Compound, Space group, Case, Theory, Remark, Result
"KSbO3/La0.5Y0.5ScO3 heterojunction, coherently strained to (001)-oriented SrTiO3", -, -, an ML model of a dielectric-dependent hybrid + spin-orbit coupling, this method failed a lab check, conduction-band offset (La0.5Y0.5ScO3 minus KSbO3) 3.9 eV
C, P63/mmc, dilute As solute, ML-r²SCAN+rVV10, -, impurity solution energy relative to its pure element 6.1 eV
pyrite-type gold diantimonide(210) surface, -, -, ML-r²SCAN, -, surface energy γ 0.5 J/m²
La4Sc2Si3Tc9, R3, -, ML-r²SCAN, -, plasma frequency ωp 2.2 eV
melt-quenched amorphous Ga36As22Sb8Se34 (at.%), -, -, ML-r²SCAN+rVV10, a learned potential made the glass, ΔEf -0.3 eV/atom
"In0.3125Al0.6875P/Al0.4375Ga0.5625As heterojunction, coherently strained to (001)-oriented GaAs", -, -, ML-HSE06 + spin-orbit coupling, this method failed a lab check, valence-band offset (In0.3125Al0.6875P minus Al0.4375Ga0.5625As) -0.6 eV
ZnSe/Zn0.0625Mg0.9375S on GaAs(001), -, -, ML-HSE06 + spin-orbit coupling, this method failed a lab check, conduction-band offset (Zn0.0625Mg0.9375S minus ZnSe) 0.5 eV
NiSc4Al6O16, C2, -, ML-r²SCAN, -, r2SCAN-calculated ε_inf 3.7
SbBiSe3(10-1) surface, P21/m, from the bulk band edges, ML-r²SCAN+rVV10, -, ionization energy 5.3 eV
monolayer PtTe2/NbC (100), -, -, ML-r²SCAN+rVV10 with HSE06 band edges, this method failed a lab check, n-type Schottky barrier height 0.5 eV
In2AsP (110) covered by Nb3Ga2, -, -, ML-r²SCAN with HSE06 band edges, this method failed a lab check, n-type Schottky barrier height -0.1 eV
Sr3In2Se7, C2/c, -, ML-r²SCAN+rVV10, -, shear modulus 17 GPa
Cu3VS2Se2, Pbam, T = 300 K, ML-r²SCAN, -, κL (isotopically pure) 5 W/(m K)
Ti3HfIr2O, Fd-3m, (331) surface, ML-r²SCAN, -, surface energy γ 2.3 J/m²
Re (0001) deposited on Li2O (111), -, -, ML-r²SCAN+rVV10 with HSE06 band edges, -, n-type Schottky barrier height 5.1 eV
V5Ge3O, P63/mcm, -, ML-r²SCAN, -, average linear thermal expansivity at T = 300 K 10 ppm/°C
Tb2W3Si5, P4/mnc, -, ML-r²SCAN, 4f levels left out, predicted VBM–CBM gap 0.0 eV
Cs2SnF4, Pnma, -, ML-HSE, -, electronic dielectric constant 2.5
orthorhombic Bi2SiO5 (110) with an orthorhombic Ir2Si (010) overlayer, -, -, ML-r²SCAN+rVV10, this method failed a lab check, work of interfacial separation 1.5 J/m²
orthorhombic lanthanum chromium oxide(103) surface, -, from the bulk band edges, ML-HSE, -, ionization energy 6.1 eV
CdSiAs2 (cadmium silicon diarsenide), Pna21, "(100) surface, from the bulk band edges", ML-HSE, -, ionization energy 5.4 eV
La3Pd2Zn, P-3m1, -, ML-r²SCAN, -, plasma frequency ωp 3.9 eV
K3IrF6, Ama2, -, ML-HSE, -, predicted VBM–CBM gap 4.6 eV
fluorite-type rhodium dihydride(111) surface, -, -, ML-r²SCAN, -, work function φ 5.1 eV
Ni (111) deposited on ZrN (110), -, -, ML-r²SCAN+rVV10, this method failed a lab check, work of separation (WoS) 3.6 J/m²
"SiO2/HfO2 (amorphous, oxide dipole layer with La/Pa = 75/25)", -, -, ML-r²SCAN, a learned potential made the glass; this method failed a lab check; the HfO2 is largely crystalline, shift in threshold voltage -0.47 V
fcc Cu (110) with a cubic BaSnO3 (110) overlayer, -, -, ML-r²SCAN+rVV10, this method failed a lab check, work of interfacial separation 1.7 J/m²
NiRhSi, P4/nmm, (111) surface, ML-r²SCAN, -, r²SCAN ΔE_ads(H) -0.7 eV
Sn7TePt2S6, P1, -, ML-LDA, -, shear modulus 31 GPa
CuPd (110) deposited on CaF2 (111), -, -, ML-r²SCAN+rVV10 with HSE06 band edges, -, n-type Schottky barrier height 4.2 eV
Li6MnS4, P63mc, -, ML-r²SCAN+rVV10, -, electron effective mass m* 1.7 m_e
Tl2SiS3(010) surface, P-1, -, ML-r²SCAN, -, ionization energy 5.2 eV